Approximate values from a learned model for known or invented materials:

Mg₂CdS₃ (Cc, #9); ML-r²SCAN+rVV10; bulk elastic modulus: 61 GPa
Ag₂Cu₃Sb (Cmmm, #65); ML-r²SCAN; bulk elastic modulus: 108 GPa
Y₂MnGe₂ (C2/m, #12); ML-r²SCAN; bulk elastic modulus: 83 GPa
AsWO₅ (P-1, #2); ML-r²SCAN+U; bulk elastic modulus: 70 GPa
Cr2Co3Ge2Pt7 (R-3m); ML-r²SCAN; bulk elastic modulus: 199 GPa
Cu₂IrAl₃ (Pm, #6); ML-r²SCAN; bulk elastic modulus: 161 GPa
CaHf3C6 (R3c); ML-r²SCAN; bulk elastic modulus: 176 GPa
Sr₄CaSi₃ (I4/mcm, #140); ML-r²SCAN; bulk elastic modulus: 36.7 GPa